YSnN₃ (Pmmn, no. 59) by ML-r²SCAN -> estimated energy band gap 0.1 eV
GeOSe3 (P21/m) by ML-optB86b-vdW -> estimated energy band gap 0.1 eV
Co₃VC (P4/mmm, no. 123) by ML-r²SCAN -> estimated energy band gap 0.0 eV
GaZn₄Ti₅ (P4/mmm, no. 123) by ML-r²SCAN -> estimated energy band gap 0.0 eV
Sc₂CoTe₆Pt₂AuSe₄ (Pm, no. 6) by ML-r2SCAN+rVV10 -> estimated energy band gap 0.0 eV
Cs2SnBr3F3 (P213) by ML-r²SCAN -> estimated energy band gap 3.4 eV
Cu₂Pd₅Cr (Pbam, no. 55) by ML-r²SCAN -> estimated energy band gap 0.0 eV
ordered Ag₃Sb₀.₈₇₅P₀.₁₂₅ (Cmcm, no. 63) by ML-r2SCAN+rVV10 -> estimated energy band gap 0.0 eV